Formula	Space group	Theory	Result
Co-Ni-Ga compound CoNi5Ga2	I4/mmm, #139	ML-r2SCAN meta-GGA	reflectance at 633 nm 66.9 %
MnH2PdF2	P-1, #2	ML-r2SCAN+rVV10	vibrational contribution to the free energy at 1000 K -186 meV atom⁻¹
Lu2Cd15Ir3O30	Cmm2	ML-HSE06 hybrid DFT	birefringence 0.213
Sr5GaSi2Mo14C4	P1, #1	ML-r2SCAN meta-GGA	reflectance at 650 nm 51.9 %